{"formula": "LaGa2/AlN(10-10) interface", "xc": "ML-r2SCAN meta-GGA", "areal energy density of the interface [J/m2]": 1.8}